ML-r2SCAN, without spin-orbit coupling, over all directions gives Ca2Mg2P2O (I4/mmm, no. 139) a conduction-band effective mass of 0.32 mₑ. ML-DFT (r2SCAN) gives BaPr2Al3Ni15Sn2 (I4mm, no. 107) an elastic shear modulus of 50 GPa.